Pt$_{0.23}$Cu$_{0.77}$ intermetallic is associated with an ML-estimated Debye temperature θ_D of 318 K.
MgNi2P2 is associated with an ML-estimated Debye temperature θ_D of 428 K.